Machine-learning estimates, not calculations

Formula & Theory & Remark & Work of separation [J m⁻²] \\
\hline
Re(10-10) (P6₃/mmc) on top of Pt₃Te₄(0001) (R-3m) & ML-predicted r2SCAN+rVV10 & - & 2.1 \\
ZrRu(100) (Pm-3m) on top of Zr₂InN(0001) (P6₃/mmc) & ML-predicted r2SCAN+rVV10 & - & 4.9 \\
HfMo₂(111) (Fd-3m) on top of AuSn₄(010) (Ccce) & ML-predicted r2SCAN+rVV10 & - & 3.5 \\
Pd₃Sn(100) (Pm-3m) on top of CaAg(001) (Cmcm) & ML-predicted r2SCAN+rVV10 & - & 2.9 \\
TiB₂(0001) (P6/mmm) on top of TiB(101) (Pnma) & ML-predicted r2SCAN+rVV10 & - & 6.7 \\
ZnPdF₆(0001) (R-3) on top of GaPO₄(0001) (P3₁21) & ML-predicted r2SCAN+rVV10 & - & 1.9 \\
PrH₂(110) (Fm-3m) on top of Dy₂O₃(110) (Ia-3) & ML-predicted r2SCAN+rVV10 & this method failed a lab check: work of separation & 1.9 \\
Mg₂Si(110) (Fm-3m) on top of KO(010) (Cmce) & ML-predicted r2SCAN+rVV10 & - & 0.7 \\
Zn(0001) (P6₃/mmc) on top of TcP₃(100) (Pnma) & ML-predicted r2SCAN+rVV10 & this method failed a lab check: work of separation & 1.2 \\
Pm-3n Mo3Ge(100) on P-3m1 SrZn2P2(0001) & ML-predicted r2SCAN+rVV10 & this method failed a lab check: work of separation & 2.3 \\
Ba(110)/WSi-terminated W₅Si₃(110) & ML-predicted r2SCAN+rVV10 & this method has passed no lab check, and failed one on pairs that react & 2.1 \\
MoP(10-10) (P-6m2) on top of NbTe₄(100) (P4/mcc) & ML-predicted r2SCAN+rVV10 & - & 0.6 \\
NiGe(011) (Pnma) on top of ThN(100) (Fm-3m) & ML-predicted r2SCAN+rVV10 & - & 2.1 \\
CuSbS₂(001) (Pnma) on top of Ga₂S₃(010) (Cc) & ML-predicted r2SCAN+rVV10 & - & 0.5 \\
Pt₂Si(112) (I4/mmm) on top of CoGe₂(201) (Cmce) & ML-predicted r2SCAN+rVV10 & - & 2.6 \\
RhSi(100) (P2₁3) on top of WN(0001) (P-6m2) & ML-predicted r2SCAN+rVV10 & - & 4.4 \\
PtTe(0001) (R-3m) on top of DyH₂(111) (Fm-3m) & ML-predicted r2SCAN+rVV10 & - & 1.3 \\
Ni(001)/Al-terminated Ti₂AlN(0001) & ML-predicted r2SCAN+rVV10 & this method has passed no lab check, and failed one on pairs that react & 4.8 \\
YbHg(110) (Pm-3m) on top of LaZn₅(11-21) (P6/mmm) & ML-predicted r2SCAN+rVV10 & - & 2.1 \\
YPt₂(111) (Fd-3m) on top of Co₂MnSi(111) (Fm-3m) & ML-predicted r2SCAN+rVV10 & - & 3.7 \\
P42/mnm TaO2(100) on Fmmm Cs2P3(001) & ML-predicted r2SCAN+rVV10 & this method failed a lab check: work of separation & 0.4 \\
La(001) on KBr(110) (rock salt structure) & ML-predicted r2SCAN+rVV10 & this method failed a lab check: a work of adhesion's change between two substrates & 0.5 \\
Al(001)/AlF₃(01−12) & ML-predicted r2SCAN+rVV10 & this method failed a lab check: a work of adhesion's change between two substrates & 0.4 \\
LaMg₃(100) (Fm-3m) on top of CaZnF₄(001) (I4₁/a) & ML-predicted r2SCAN+rVV10 & this method failed a lab check: work of separation & 1.8 \\